# Neural-network predictions for known or invented materials (not calculations)

With ML-r2SCAN+rVV10 with HSE06 band edges, we obtain for TiO₂(110) [P4₂/mnm]/tetragonal NiF₂(100) a ΔEv (TiO₂ relative to NiF₂) of 0.86 eV.